Surrogate-model predictions

## KMgF3 (100) with a SrPd5 (0001) overlayer
ML-predicted r2SCAN+rVV10 results
remark: this method failed a lab check: work of separation
ideal work of separation: 0.7 J/m²

## CaZnF4 (101) with a RuAs2 (010) overlayer
ML-predicted r2SCAN+rVV10 results
ideal work of separation: 0.7 J/m²

## YGe (010) with a ZrH2 (101) overlayer
ML-predicted r2SCAN+rVV10 results
ideal work of separation: 2 J/m²

## ErAs (100) with an Yb3Si5 (10-11) overlayer
ML-predicted r2SCAN+rVV10 results
ideal work of separation: 1.2 J/m²

## ZnGeAs2 (110) with a Zr2Si (001) overlayer
ML-predicted r2SCAN+rVV10 results
remark: this method failed a lab check: work of separation
ideal work of separation: 3 J/m²

## BAs (110) with a PrH2 (110) overlayer
ML-predicted r2SCAN+rVV10 results
remark: this method failed a lab check: work of separation
ideal work of separation: 1.4 J/m²

## F-43m TiNiSn(110) on Ia-3 La2O3(110)
ML-predicted r2SCAN+rVV10 results
ideal work of separation: 1.9 J/m²

## CoB (210) with an Ir2Si (010) overlayer
ML-predicted r2SCAN+rVV10 results
ideal work of separation: 4.1 J/m²

## AgMg(110) on Ta-ended TaN(0001) (ε-TaN structure)
ML-predicted r2SCAN+rVV10 results
remark: this method has passed no lab check, and failed one on pairs that react
ideal work of separation: 3.6 J/m²

## Fm-3m Ca(111) on P63/mmc Tl(10-11)
ML-predicted r2SCAN+rVV10 results
ideal work of separation: 1.4 J/m²

## Y6WO12 (10-11) with a CuTe (001) overlayer
ML-predicted r2SCAN+rVV10 results
remark: this method failed a lab check: work of separation
ideal work of separation: 0.5 J/m²

## NaInSe2 (10-14) with a CdGeAs2 (100) overlayer
ML-predicted r2SCAN+rVV10 results
ideal work of separation: 0.6 J/m²

## Sr2SnS4 (100) with a TbN (100) overlayer
ML-predicted r2SCAN+rVV10 results
ideal work of separation: 0.7 J/m²

## YSe (100) with a SrTl (111) overlayer
ML-predicted r2SCAN+rVV10 results
ideal work of separation: 0.9 J/m²

## ScSe (100) with a Cu (110) overlayer
ML-predicted r2SCAN+rVV10 results
ideal work of separation: 1.5 J/m²

## XeF3 (11-1) with a ZrSi (010) overlayer
ML-predicted r2SCAN+rVV10 results
remark: this method failed a lab check: work of separation
ideal work of separation: 4.4 J/m²